Pm-3m SrTl(111) on Cc Ga2S3(010); ML-r²SCAN+rVV10 with HSE06 band edges (remark: this method failed a lab check); electron barrier: 0.99 eV
Mg₂PdPt in No. 25; ML-r²SCAN+rVV10; estimated band gap: 0.00 eV
titanium disilicide (010) [Cmcm] on an orthorhombic strontium pyroniobate (010) substrate; ML-r²SCAN+rVV10 (remark: this method failed a lab check); work of separation: 1.45 J/m²
B₃Fe₅O₁₂ in No. 167; ML-HSE06; estimated band gap: 3.17 eV
Mg5Sn10Se12S3 in Pmn21, interstitial N, in the growth that favours it most; ML-r²SCAN with HSE06 band edges (remark: further charges may be stable); formation energy with Fermi level in mid gap: 2.35 eV
BaLa₂S₄ in No. 122, at T = 300 K; ML-r²SCAN+rVV10; isotopically pure lattice thermal conductivity: 2.05 W/(m K)
Ga₀.₄₃₇₅Al₀.₅₆₂₅Sb/indium phosphide interface, coherently strained to (001)-oriented InP; ML-HSE06 with spin–orbit coupling (remark: this method failed a lab check); electron barrier from the first layer into the second: -0.58 eV
LaTiSbS6 in P-1, La vacancy; ML-r²SCAN+rVV10 with HSE06 band edges (remark: further charges may be stable); transition level above valence band (0/-1): 0.61 eV
Mn₃Ni(100) surface in No. 204; ML-RPBE; adsorption energy of CO by RPBE: -1.58 eV
ReTa(221) surface in No. 221; ML-r2SCAN; work function: 4.20 eV
I₆Li₂O₁₈Pt in No. 143, Mg_Li; ML-DD-RSH-CAM (remark: further charges may be stable); transition level above valence band (0/-1): 3.43 eV
orthorhombic perovskite SRO(010)/cubic cadmium telluride (110) contact; ML-r²SCAN+rVV10 with HSE06 band edges (remark: this method failed a lab check); electron barrier: 0.52 eV
As₄O₁₄TeW in No. 2, at T = 300 K; ML-r²SCAN+U; isotopically pure lattice thermal conductivity: 6.8 W/(m K)
CsCl-type YbIn(110)/cubic boron nitride (110) contact; ML-r²SCAN+rVV10 with HSE06 band edges (remark: this method failed a lab check); electron barrier: 2.54 eV
BaSe₃Si in No. 12; ML-r²SCAN+rVV10; mean electron effective mass: 0.91 m_e
CsCl-type thorium monotelluride (110)/cubic indium antimonide (111)A contact; ML-r²SCAN+rVV10 with HSE06 band edges (remark: this method failed a lab check); electron barrier: -0.18 eV